# Approximate values from a learned model for known or invented materials (not calculations)

β-Ga2O3/β-AlGaO3 on β-Al1.5Ga0.5O3(010)
functional: an ML model of a dielectric-dependent hybrid+SOC
remark: this method failed a lab check
valence band lineup (β-Ga₂O₃ measured from β-AlGaO₃): 0.0 eV

orthorhombic ordered W₀.₅Mo₀.₅S₂ in Amm2, #38, substitutional Ni impurity at the W site (Ni_W)
functional: ML-HSE06 hybrid DFT
remark: further charges may be stable
trap level E_t − E_v (1+/0): 0.1 eV